Task: estimate the ML-r2SCAN+rVV10 result for (Al2O3)0.261(La2O3)0.188(SrO)0.275(HfO2)0.275 glass (remark: a learned potential made the glass).
Answer: dens. 5.54 g/cm^3

Q: What does ML-r²SCAN give for monoclinic Al24CuB7N32 (C2/c, no. 15)?
A: The ΔE_f is -1.31 eV atom⁻¹.